Estimates, from a fitted model

For each compound: ML-estimated volume modulus [GPa]; ML-estimated enthalpy of formation [eV per atom]; ML-estimated thermal conductivity [W/(m K)]; ML-estimated Debye temperature [K]
Co$_{3}$F$_{21}$GaMn$_{3}$ 31, -2.47, 2.4, 385
SrAs 46, -1.20, 2.1, 252
Eu$_{2}$Sb$_{2}$O$_{7}$ 160, -2.54, 3.7, 420
CsBaAs$_{4}$Ru$_{4}$ 55, -0.60, 10, 237
RbGe3Te4 23, -0.33, 0.8, 159
Fe$_{2}$Se$_{3}$Sr 36, -0.98, 1.9, 205
PtGeTe 150, -0.56, 5.8, 299
SbF 25, -1.39, 7.0, 178
Co$_{5}$Sb$_{2}$ 130, -0.06, 10, 319
TeC 26, 0.67, 9, 205
MgZr$_{2}$C 100, -0.58, 23, 411
Ni1.46Rh0.54Si 210, -0.60, 14, 404
Pb$_{0.9975}$In$_{0.0025}$S 54, -0.51, 2.3, 187
P-1 NdCoS2ClO6 52, -1.97, 2.0, 332
KCaF3 50, -3.74, 4.4, 419
Er$_{2}$Sr$_{4}$N$_{6}$C 80, -1.17, 2.0, 307